About these data: all values are estimated by a machine-learned model of the named method and are neither calculated nor measured. Some random noise has been added.

We consider the dopant-decorated vacancy B3V in Si after capturing Cl at an interstitial site (remark: all defects neutral), for which the ML-predicted HSE06 interstitial trapping energy is 5.5 eV.
Our ML-predicted HSE06 estimate of the interstitial detachment energy (cost of moving the added interstitial far from the cluster, all species neutral) for the Cr interstitial bound to the vacancy-centred As2V cluster in Si (Fd-3m) is about 2.2 eV.
Q: What is the ML-predicted HSE06 neutral-state binding energy for the nearest-neighbour pair of C on the Ge sublattice and Sr occupying one Ge site in Ge? A: 1.5 eV.
Entry for an extra Fe atom between lattice sites held at a vacant site bordered by four Al in substitutional positions in silicon: ML-predicted HSE06 interstitial trapping energy (energy before capture minus energy after, neutral charge states throughout) = about 2.6 eV.
The value we adopt for the ML-predicted HSE06 defect-pair binding energy of the nearest-neighbour pair of S at an interstitial site and a single Bi atom replacing Ge in Ge (Fd-3m) (remark: all defects neutral) is 0.8 eV.
According to ML-predicted HSE06, the pairwise binding energy for silicon with interstitial Na sitting right next to Co on a host lattice site (remark: all defects neutral) equals about 1.5 eV.
The ML-predicted HSE06 data give the binding energy (energy released when two neutral defects form a neutral pair) for a pair of adjacent defects in germanium comprising B at an interstitial site and substitutional Ru on the Ge site as about 2.2 eV.
For the association energy (energy released on pairing, with all species neutral) for Fe at an interstitial site captured by a vacancy on the Ge sublattice in SiGe (F-43m), the ML-predicted HSE06 value is 3.4 eV.
With ML-predicted HSE06, the neutral complex binding energy for the W-on-Ge substitution and substitutional Zr on the Ge site in adjacent positions in the SiGe, ordered as zinc blende (the real alloy is random) lattice is 0.9 eV.
Density functional theory with ML-predicted HSE06 puts the total binding energy (neutral cluster relative to all its separate neutral parts, positive if bound) for a cluster of one Al and one Zn substituted next to a vacancy in Si (Fd-3m) at about 3.5 eV.
Method: ML-predicted HSE06; property: pairwise binding energy; structure: Zn substituting for Ge paired with Bi occupying one Ge site at nearest-neighbour distance in SiGe, ordered as zinc blende (the real alloy is random) (remark: all defects neutral); value: 1.2 eV.
When silicon with one Pd atom in an interstitial position sitting right next to an extra Na atom between lattice sites (remark: all defects neutral) is treated with ML-predicted HSE06, the binding energy is 1.3 eV.
